hexagonal BiLuO3 (P6_3/m, #176) by ML-r2SCAN (remark: without LO-TO splitting) => top optical phonon 656 cm⁻¹
BaTiO3/LaGa0.25Sc0.75O3 heterojunction on a (001) KNbO3 substrate by an ML model of a dielectric-dependent hybrid + spin-orbit coupling (remark: this method failed a lab check) => electron barrier from the first layer into the second 3.01 eV
monoclinic U3N5 (P2_1/c, #14), (001) facet by ML-PBEsol => surface energy 1.34 J/m²
Zn2CrMoO4F8 (P21/c), at 300 K by ML-r2SCAN => isotopically pure lattice thermal conductivity 1.25 W/(m K)
non-crystalline S-As (17 at.% As, balance S) by ML-r2SCAN+rVV10 (remark: a learned potential made the glass) => formation energy 0.03 eV/atom
rhombohedral RbNF6 (R-3, #148), antisite F on the N sublattice, in the growth regime where the defect forms most readily by ML-r2SCAN with HSE06 band edges (remark: further charges may be stable) => formation energy with Fermi level in mid gap 2.37 eV
SrBi2Nb2O9 (Cmc21), F on O's site, in the growth that favours it most by ML-r2SCAN with HSE06 band edges (remark: further charges may be stable) => formation energy with Fermi level in mid gap -0.66 eV
monoclinic Ag2Se (P2_1/c, #14), (10-2) facet by ML-RPBE => surface energy 0.13 J/m²
rhombohedral FeOF (R-3, #148), O-site vacancy by ML-DD-RSH-CAM (remark: further charges may be stable) => transition level above valence band (0/-1) 4.86 eV
cubic La5TiCu2 (Pm-3n, #223), (111) facet by ML-r2SCAN+rVV10 => work function 2.94 eV
cubic V3MoFe8As4 (Pm-3m, #221) by ML-r2SCAN => bulk modulus 154 GPa
triclinic SrSb2F12 (P-1, #2) by ML-HSE06 => predicted band gap 7.26 eV